{"compound": "tetragonal Ga6Hg3Rh6Se13", "space_group": "No. 87", "method": "ML-r2SCAN+rVV10", "mean lattice thermal conductivity with one isotope of each element at 300 K by the Boltzmann equation in r2SCAN [W/(m K)]": 1.69}
{"compound": "orthorhombic ScSbO4", "space_group": "No. 65", "system": "temperature: 300", "method": "ML-r²SCAN", "mean lattice thermal conductivity with one isotope of each element at 300 K by the Boltzmann equation in r2SCAN [W/(m K)]": 36}
{"compound": "trigonal CdP2", "space_group": "No. 164", "method": "ML-r2SCAN+rVV10", "mean lattice thermal conductivity with one isotope of each element at 300 K by the Boltzmann equation in r2SCAN [W/(m K)]": 3.9}
{"compound": "CaMgSnSb2", "space_group": "Cmc21", "system": "at 300 K", "method": "ML-r2SCAN+rVV10", "isotopically pure lattice thermal conductivity [W/(m K)]": 1.07}
{"compound": "triclinic In3GaGe3Te12Pd3Se", "space_group": "No. 2", "system": "temperature: 300", "method": "ML-r2SCAN+rVV10", "mean lattice thermal conductivity with one isotope of each element at 300 K by the Boltzmann equation in r2SCAN [W/(m K)]": 1.37}
{"compound": "monoclinic NbVRu2Sb2", "space_group": "No. 6", "system": "at 300 K", "method": "ML-r²SCAN", "isotopically pure lattice thermal conductivity [W/(m K)]": 14.0}
{"compound": "orthorhombic BaZn4Te4S", "space_group": "No. 44", "system": "at 300 K", "method": "ML-r2SCAN+rVV10", "isotopically pure lattice thermal conductivity [W/(m K)]": 1.70}
{"compound": "monoclinic Sc3VAs2O12", "space_group": "No. 14", "system": "at 300 K", "method": "ML-r²SCAN", "isotopically pure lattice thermal conductivity [W/(m K)]": 4.8}
{"compound": "rhombohedral FeInO3", "space_group": "No. 155", "system": "at 300 K", "method": "ML-r²SCAN", "isotopically pure lattice thermal conductivity [W/(m K)]": 11.2}
{"compound": "CuHg2ScSe4", "space_group": "I-4", "method": "ML-r²SCAN", "mean lattice thermal conductivity with one isotope of each element at 300 K by the Boltzmann equation in r2SCAN [W/(m K)]": 0.50}
{"compound": "trigonal MgMnTeO6", "space_group": "No. 163", "system": "at 300 K", "method": "ML-r2SCAN+U", "isotopically pure lattice thermal conductivity [W/(m K)]": 13.7}
{"compound": "tetragonal KReO4", "space_group": "No. 88", "system": "at 300 K", "method": "ML-r²SCAN", "isotopically pure lattice thermal conductivity [W/(m K)]": 0.95}
{"compound": "monoclinic CsCrSnS4", "space_group": "No. 6", "system": "at 300 K", "method": "ML-r²SCAN", "isotopically pure lattice thermal conductivity [W/(m K)]": 3.5}
{"compound": "rhombohedral Ba2PbO4", "space_group": "No. 146", "system": "temperature: 300", "method": "ML-r2SCAN+rVV10", "mean lattice thermal conductivity with one isotope of each element at 300 K by the Boltzmann equation in r2SCAN [W/(m K)]": 1.31}
{"compound": "Na6Ca6Si17Sb2O46", "space_group": "C2/c", "system": "temperature: 300", "method": "ML-r²SCAN", "mean lattice thermal conductivity with one isotope of each element at 300 K by the Boltzmann equation in r2SCAN [W/(m K)]": 1.61}
{"compound": "La2AlP3", "space_group": "C2/c", "method": "ML-r2SCAN+rVV10", "mean lattice thermal conductivity with one isotope of each element at 300 K by the Boltzmann equation in r2SCAN [W/(m K)]": 2.54}